Estimated by a model fitted to DFT

An Y atom occupying a Hf site next to interstitial Li in monoclinic HfO2 in P21/c was studied in ML-predicted HSE06, where its complex binding energy for total charge -1 equals 0.17 eV.